Estimates, from a fitted model

Columns: ML-estimated enthalpy of formation [eV per atom]; ML-estimated highest optical mode frequency [cm⁻¹]; ML-estimated fusion temperature [kelvins]; ML-estimated thermal conductivity λ [W/(m K)]; ML-estimated Debye temperature [K]
C3Ce2W: -0.46, 867, 2300, 5.8, 333
AgCl4Ho: -1.9, 258, 810, 0.60, 164
CuMg3O16S4: -2.0, 1296, 1100, 3.79, 491
F3Zn: -2.1, 544, 740, 4.31, 347
LaHSe2: -1.5, 1521, 1100, 1.97, 206
LuSn2: -0.57, 169, 1300, 24.2, 231
NaPt: -0.26, 246, 1200, 70, 243
Cl6CoPb: -0.9, 343, 540, 0.76, 175
Pr2Rb4S5: -1.8, 270, 1400, 0.96, 206
Co3N2: 0.00, 648, 1300, 9.8, 442
Zn7Ni3: -0.22, 256, 1000, 68, 364
AuZn4: -0.16, 200, 830, 60, 255
Cr2Os: 0.03, 326, 2200, 14.8, 452
Br3Tl: -0.58, 220, 430, 0.433, 104
Tb5Ga3: -0.62, 178, 1500, 2.48, 229
Fe4SiO4: -1.7, 819, 1500, 3.06, 465